Machine-learning estimates, not calculations

## bulk 2H-WSe2, nearest-neighbour configuration of the Cu interstitial and Mo occupying one W site
ML-predicted HSE06 results
remark: shallow levels aren't counted
thermodynamic +1/0 level above the valence band: 1.35 eV

## anatase TiO2 (I41/amd), Ga on Ti's site next to La on Ti's site
ML-estimated HSE06 results
remark: shallow levels aren't counted
-1/-2 ionization level above the VBM: 1.33 eV

## bixbyite Sc2O3, C on O's site next to a vacancy of Sc
estimated HSE06 results
remark: shallow levels aren't counted
location of ε(+1/0) above the valence band edge: 3.45 eV

## wurtzite AlN (P63mc), substitutional beryllium on the aluminum sublattice paired with iron on the aluminum site
ML-estimated HSE06 results
remark: shallow levels aren't counted
transition level above valence band (+1/0): 0.27 eV

## β-Si3N4, As atom occupying a N site next to Si in place of one N atom
ML-HSE06 results
remark: shallow levels aren't counted
transition level above valence band (+1/-1): 3.49 eV

## α-Al2O3, Se_O-Y_Al complex
ML-estimated HSE06 results
remark: shallow levels aren't counted
+2/+1 charge-state transition energy above the VBM: 1.59 eV

## 2H-MoS2 (P63/mmc), B on Mo's site next to Cl on S's site
ML-estimated HSE06 results
remark: shallow levels aren't counted
thermodynamic 0/-1 level above the valence band: 0.16 eV

## C (Fd-3m), first-neighbour pair formed by interstitial O and Li at a site normally held by C
surrogate HSE06 results
remark: shallow levels aren't counted
+2/+1 ionization level above the VBM: 0.03 eV

## monoclinic ZrO2, W-on-Zr substitution paired with Ga at a site normally held by Zr at nearest-neighbour distance
estimated HSE06 results
remark: shallow levels aren't counted
0/-1 charge-state transition energy above the VBM: 3.77 eV

## fluorite CaF2, vacancy left by a missing Ca atom immediately neighbouring substitutional C on the F site
ML-HSE06 results
remark: shallow levels aren't counted
E(-1/-2) − E_VBM: 6.2 eV

## InGaZnO4 (P2/m), nearest-neighbor pair of a tin atom occupying a gallium site and niobium at a zinc site, an ordered alloy
surrogate HSE06 results
remark: shallow levels aren't counted
transition level above valence band (+3/+2): 2.28 eV

## bixbyite In2O3, 1NN complex of an extra C atom between lattice sites with substitutional Ge on the In site
ML-predicted HSE06 results
remark: shallow levels aren't counted
(+3/+1) level measured from the valence band maximum: 2.05 eV

## HfZrO4 (Pc), Ga on Zr's site next to Ti on Zr's site, an ordered alloy
ML-predicted HSE06 results
remark: shallow levels aren't counted
-2/-3 charge-state transition energy above the VBM: 5.25 eV

## diamond cubic silicon, vanadium interstitial neighboring substitutional germanium
surrogate HSE06 results
remark: shallow levels aren't counted
(2+/+) double donor level above the valence band: 0.38 eV

## 3C-SiC, Cl_C-Cu_i pair
estimated HSE06 results
remark: shallow levels aren't counted
transition level for +1/0 relative to the VBM: 2.1 eV

## β-Ga2O3, F in place of one O atom paired with substitutional Sr on the Ga sublattice
ML-estimated HSE06 results
remark: shallow levels aren't counted
transition level above valence band (+1/0): 0.57 eV